ML estimates.

ML-r2SCAN+U run on Li9 Na1 O16 Ta3 Zn2 (Cmce) finished: E_form = -2.38 eV per atom
ML-r2SCAN run on LaPt4Sn12 (Im-3) finished: E_form = -0.45 eV per atom
ML-r2SCAN+rVV10 run on Ge3 S10 Te2 (C2/m) finished: E_form = -0.17 eV per atom
ML-r2SCAN run on Ag6 In1 Pt2 (P-31m) finished: E_form = -0.10 eV per atom